Approximate values from a learned model for real and hypothetical materials (not simulated directly):

Mg4Al9Ga7Ni2Ir12 (space group P4/mmm) / ML-DFT-r2SCAN / electron-phonon resistivity at 300 K 16 μΩ-cm
Sc3NbSiAs6 (space group P21/m) / ML-DFT-r2SCAN / electron-phonon resistivity at 300 K 53 μΩ-cm